Surrogate-model predictions

At the ML-predicted HSE level, a complex of a Li interstitial and a Mg atom occupying a Si lattice site (Li_i–Mg_Si) in 4H-silicon carbide [P63mc] (remark: shallow levels aren't counted) shows a transition level ε(+/0) measured from the VBM of 0.27 eV.

According to estimated HSE, a complex of a Co interstitial and a Se atom occupying an O lattice site (Co_i–Se_O) in monoclinic hafnium oxide [P21/c] has a binding energy Eb ((Se_O–Co_i)′′ from Se_O′ + Co_i′, > 0 is attractive) of 0.62 eV.